Rough figures, taken from calculations and perturbed at random

formula & symmetry & case & functional & remark & result \\
\hline
zircon-type HfSiO4 & - & N_O substitution beside Al replacing a Si atom & approximate HSE06 & - & binding energy (positive if they attract) (between neutral defects) 1.75 eV \\
bulk 2H-WS2 & - & O on the S sublattice directly beside the V_S defect & approximate HSE06 & - & neutral complex dissociation energy 0.12 eV \\
rutile TiO2 & - & Ga on Ti's site next to Ga on Ti's site & approximate HSE06 & sensitive to the host's soft mode; Ga_Ti–Ga_Ti can rearrange into a lower defect & binding energy (Fermi level at the host's own trapped hole's level) 0.4 eV \\
C & Fd-3m & As on C's site next to P on C's site & approximate HSE06 & As_C–P_C(0) has rearranged away from the named sites; the host may rearrange around As_C–P_C(0) & neutral-state association energy 1.82 eV \\